According to ML-r2SCAN meta-GGA, amorphous Si79Y11La7Sc3 oxide (remark: a learned potential made the glass) has an energy of formation of -3.08 eV atom⁻¹.

According to ML-r2SCAN meta-GGA, amorphous Si81Sc19 oxide (remark: a learned potential made the glass) has an energy of formation of -3.03 eV atom⁻¹.

At the ML-r2SCAN meta-GGA level, melt-quenched amorphous silicon yttrium oxynitride (Y/(Si+Y) = 0.13, N/(N+O) = 0.09) (remark: a learned potential made the glass) shows an energy of formation of -2.81 eV atom⁻¹.

According to ML-r2SCAN meta-GGA, melt-quenched amorphous Si₀.₉₃Y₀.₀₇O₁.₉₆ (remark: a learned potential made the glass) has an energy of formation of -2.97 eV atom⁻¹.

According to ML-r2SCAN meta-GGA, melt-quenched amorphous Si₀.₆₅Ti₀.₃₅O₂ (remark: a learned potential made the glass) has an energy of formation of -2.94 eV atom⁻¹.

According to ML-r2SCAN meta-GGA, melt-quenched amorphous silicon aluminum oxynitride (Al/(Si+Al) = 0.4, N/(N+O) = 0.1) (remark: a learned potential made the glass) has an energy of formation of -2.76 eV atom⁻¹.

At the ML-r2SCAN+D3 level, melt-quenched amorphous Ba₀.₃₂Sb₀.₁₂S₀.₅₆ (remark: a learned potential made the glass) shows an energy of formation of -1.35 eV atom⁻¹.

At the ML-r2SCAN meta-GGA level, melt-quenched amorphous aluminum germanium oxynitride (Ge/(Al+Ge) = 0.46, N/(N+O) = 0.34) (remark: a learned potential made the glass) shows an energy of formation of -2.03 eV atom⁻¹.

At the ML-r2SCAN+D3 level, amorphous Ge12Ga15S73 (remark: a learned potential made the glass) shows an energy of formation of -0.28 eV atom⁻¹.

According to ML-r2SCAN meta-GGA, amorphous Al57Se43 oxide (remark: a learned potential made the glass) has an energy of formation of -2.40 eV atom⁻¹.

At the ML-r2SCAN meta-GGA level, amorphous Sb86La14 oxide (remark: a learned potential made the glass) shows an energy of formation of -1.99 eV atom⁻¹.

According to ML-r2SCAN meta-GGA, amorphous Si56Al26La14Sr4 oxide (remark: a learned potential made the glass) has an energy of formation of -3.11 eV atom⁻¹.